Estimated by a model fitted to DFT

Crystal	Space group	Case	Method	Remark	Result
α-quartz silica	-	Cu_i-Cu_i associate	ML-estimated HSE06 hybrid DFT	-	complex binding energy (Fermi level at the conduction band minimum, energy cost of separating the pair) 0.05 eV
monoclinic zirconia	-	Ni_i diffusion, q=+1	estimated r2SCAN meta-GGA	-	migration barrier 2.49 eV
α-Al2O3	R-3c	vacancy of O next to interstitial vanadium (V, which isn't a vacancy)	ML-predicted HSE06 hybrid DFT	shallow levels aren't counted	(-/2-) CTL above the VBM 7.65 eV
InGaZnO4	P2/m	Ag on Zn's site next to O on Ga's site, an ordered alloy	estimated HSE06 hybrid DFT	-	complex binding energy ((Ag_Zn-O_Ga)′ from Ag_Zn′ + O_Ga^{×}, energy cost of separating the pair) 0.47 eV
hexagonal La2O3	P-3m1	B on La's site next to C on La's site	estimated HSE06 hybrid DFT	-	complex binding energy (neutral pair from neutral constituents, energy cost of separating the pair) 1.03 eV
diamond-cubic carbon	-	diffusion of C-site Al via C vacancies, q=0	ML-estimated r2SCAN meta-GGA	-	migration barrier 8.07 eV
rocksalt magnesium oxide	-	Fe_Mg-H_i associate	ML-HSE06 hybrid DFT	shallow levels aren't counted	(2+/+) CTL above the VBM 2.29 eV
hafnium oxide (HfO2)	Pca21	In_Hf-Li_i associate	ML-predicted HSE06 hybrid DFT	shallow levels aren't counted	(+/0) CTL above the VBM 0.44 eV
sphalerite zinc selenide	-	F_Se-W_Zn associate	estimated HSE06 hybrid DFT	-	complex binding energy ((F_Se-W_Zn)^{•••} from F_Se^{•} + W_Zn^{••}, energy cost of separating the pair) -0.48 eV
alpha-tin monoxide	-	Na_Sn-Zr_Sn associate	estimated HSE06 hybrid DFT	-	complex binding energy (neutral pair from neutral constituents, energy cost of separating the pair) 0.1 eV
rocksalt tantalum carbide	-	diffusion of Ta-site P via Ta vacancies	ML-estimated r2SCAN meta-GGA	-	migration barrier 4.64 eV
In2O3	Ia-3	Te migration by the interstitial mechanism, bixbyite, charge +6	ML-predicted r2SCAN meta-GGA	-	migration barrier 2.17 eV
HfSiO4	I41/amd	vanadium migration by the interstitial mechanism, zircon-type, charge 0	ML-estimated r2SCAN meta-GGA	-	migration barrier 0.79 eV
rhombohedral lanthanum aluminate	-	Ga_i diffusion, q=+3	surrogate r2SCAN meta-GGA	-	migration barrier 1.11 eV
diamond cubic silicon	-	C_i-Cr_i associate	estimated HSE06 hybrid DFT	shallow levels aren't counted	(+/0) CTL above the VBM 0.25 eV
cubic gallium phosphide	-	Ga_P-Ga_i associate	estimated HSE06 hybrid DFT	shallow levels aren't counted	(2+/+) CTL above the VBM 0.16 eV
ceria (CeO2)	-	F_O-v_O associate	ML-predicted HSE06 hybrid DFT	shallow levels aren't counted	(3+/2+) CTL above the VBM 2.75 eV
sinoite (disilicon dinitride oxide)	-	v_O-H_i associate	estimated HSE06 hybrid DFT	-	complex binding energy ((v_O-H_i)^{×} from v_O^{×} + H_i^{×}, energy cost of separating the pair) 1.76 eV
zincblende gallium arsenide	F-43m	B_Ga-Ti_Ga associate	surrogate HSE06 hybrid DFT	shallow levels aren't counted	donor ionization energy (+/0) 0.74 eV
4H-silicon carbide	-	interstitial vanadium diffusion, q=+2	surrogate r2SCAN meta-GGA	-	migration barrier 3.13 eV
fluorite-type nickel disilicide	-	diffusion of Si-site W via Si vacancies	surrogate r2SCAN meta-GGA	-	migration barrier 2.09 eV
wurtzite aluminum nitride	-	La_Al-Ti_Al associate	estimated HSE06 hybrid DFT	-	complex binding energy ((La_Al-Ti_Al)′ from La_Al^{×} + Ti_Al′, energy cost of separating the pair) 0.28 eV
B3 aluminum arsenide	-	Se_As-Mn_i associate	surrogate HSE06 hybrid DFT	shallow levels aren't counted	donor ionization energy (+/0) 0.17 eV
monoclinic gallium oxide	-	N_O-Sn_Ga associate	ML-estimated HSE06 hybrid DFT	-	complex binding energy (neutral pair from neutral constituents, energy cost of separating the pair) 2.48 eV
rutile SnO2	P42/mnm	vacancy of O next to interstitial Cu	surrogate HSE06 hybrid DFT	shallow levels aren't counted	(3+/+) CTL above the VBM 1.76 eV
BAs	F-43m	Au migration by the interstitial mechanism, zinc-blende, charge -1	ML-predicted HSE06 hybrid DFT	-	migration barrier 1.37 eV
wurtzite BeO	P63mc	C on O's site next to Zr on Be's site	ML-HSE06 hybrid DFT	-	complex binding energy (Fermi level at the conduction band minimum, energy cost of separating the pair) -0.51 eV
beta-Si3N4	P63/m	Ba on Si's site next to Zr on Si's site	ML-predicted HSE06 hybrid DFT	shallow levels aren't counted	acceptor ionization energy (0/-) 1.97 eV
cubic Y2O3	Ia-3	Si on Y's site next to interstitial Mn	ML-predicted HSE06 hybrid DFT	-	complex binding energy ((Si_Y-Mn_i)^{••••} from Si_Y^{•} + Mn_i^{•••}, energy cost of separating the pair) 0.64 eV
rutile titanium dioxide	-	H_i diffusion, q=-1	ML-predicted r2SCAN meta-GGA	-	migration barrier 0.85 eV
2H-WSe2	P63/mmc	Ca on W's site next to Ti on W's site	estimated HSE06 hybrid DFT	shallow levels aren't counted	(-/2-) CTL above the VBM 0.82 eV
sphalerite zinc telluride	-	Cl replacing Te paired with vanadium at an interstitial site	ML-HSE06 hybrid DFT	-	complex binding energy ((Cl_Te-vanadium_i)^{×} from Cl_Te′ + vanadium_i^{•}, energy cost of separating the pair) 1.14 eV